About these data: all values are estimated by a machine-learned model of the named method and are neither calculated nor measured. Some random noise has been added.

Note that the estimated HSE06 hybrid DFT binding energy (positive if they attract) (between neutral defects) for an aluminum–carbon defect pair (Al_Ge–C_O) in rutile GeO₂ (P4₂/mnm, no. 136) is about -0.1 eV.
Method: estimated HSE06 hybrid DFT; property: binding energy for neutral defects (isolated defects minus complex); structure: interstitial N next to interstitial vanadium in CuAu-I ordered InGaAs2 (P-4m2, an ordered alloy); value: 3.47 eV.
[estimated r2SCAN meta-GGA] The bulk-to-interface transfer energy (dopant energy at the best interface site minus that in the semiconductor) for the Ti₂Pd/Si(110) heterointerface hosting Zn at an interstitial site (remark: an idealized interface) is -2.5 eV.
The estimated r2SCAN+rVV10 value of the relaxed separation work for an overlayer of Ta(110) on HfO₂(110) (polar orthorhombic hafnia structure) with 0.22 ML of Si at the buried interface (remark: this method failed a lab check: a work of adhesion's change between two substrates) is 1.7 J m⁻².
In this work, the segregation energy (best interface site versus semiconductor bulk, negative values favour pile-up) for the Hf_i defect at the interface of PdGa₅ on Si(110) (remark: an idealized interface) at the estimated r2SCAN meta-GGA level is -2.14 eV.
